ML estimates for materials that may not exist (not first-principles results)

crystal	space group	case	theory	remark	result
tetragonal Ho1 Sb1 Zr1	I4/mmm, no. 139	point defect V_Ho⁰, Ho-rich conditions	ML-r2SCAN+rVV10	-	formation energy 2.6 eV
trigonal Nb1 Ni3 O6	P-3m1, no. 164	-	ML-HSE06	-	estimated E_gap 0.1 eV
largely disordered HfNi/amorphous HfO2 gate stack	-	-	ML-r2SCAN	a learned potential made the glass	rigid work of separation 4.1 J/m2
amorphous Ti–Zr–Ta (65 at.% Ti, 18 at.% Zr and 17 at.% Ta)	-	-	ML-r2SCAN	a learned potential made the glass	gravimetric density 7.0 g/cc
monoclinic Hg1 O24 Sc15	P2/c, no. 13	-	ML-r2SCAN	-	rigidity modulus 68 GPa
orthorhombic Co1 Cr1 Nb1(011) slab	Amm2, no. 38	-	ML-RPBE	-	adsorption energy of atomic nitrogen at the GGA-RPBE level -2.1 eV
tetragonal Bi2 Br1 O4 Y1	P4/mmm, no. 123	vanadium substituting for Bi	ML-r2SCAN with HSE06 band edges	further charges may be stable	E(0/+1) - E_VBM 1.5 eV
tetragonal Al2 N4 Si1 Zn1	I-42m, no. 121	point defect Y_Zn	ML-HSE06	further charges may be stable	E(0/+1) - E_VBM 4.5 eV
monoclinic Fe1 P4 Zn1	P2/m, no. 10	-	ML-r2SCAN	-	conduction-band effective mass 0.7 m_0
rhombohedral Cu1 Fe3 Na3 O8	R-3m, no. 166	-	ML-HSE06	-	estimated E_gap 0.6 eV
Al0.25Ga0.75As0.75P0.25/AlSb0.125As0.875, (001) orientation, at the in-plane lattice constant of Si	-	-	ML-HSE06 + spin-orbit coupling	this method failed a lab check	conduction band lineup (second layer measured from the first layer) -0.3 eV
KNbO3/AgNbO3 on LaGaO3(001)	-	-	an ML model of a dielectric-dependent hybrid + spin-orbit coupling	this method failed a lab check	conduction band lineup (second layer measured from the first layer) 0.1 eV